These calculated values have been blurred a little, so none is exact

Formula & System & Functional & Transition level below conduction band (+1/0) [eV] \\
\hline
4H-SiC & Si occupying one C site immediately neighbouring Sc occupying one Si site & approximate HSE06 & 2.16 \\